Machine-learning estimates, not calculations

Crystal & Functional & Remark & Work of separation [J/m²] \\
\hline
hexagonal technetium(0001)/tetragonal Zr9S2(001) stack & estimated r2SCAN+rVV10 & - & 4.2 \\
orthorhombic palladium monogermanide (011)/orthorhombic palladium monosilicide (011) stack & estimated r2SCAN+rVV10 & - & 2.7 \\
titanium(0001) on TiAl-ended antiperovskite-structured Ti3AlC(111) & estimated r2SCAN+rVV10 & this method has passed no lab check, and failed one on pairs that react & 4.3 \\
tetragonal Ba2Nb5O9(001)/A15 Nb3Au(100) stack & estimated r2SCAN+rVV10 & - & 2.1 \\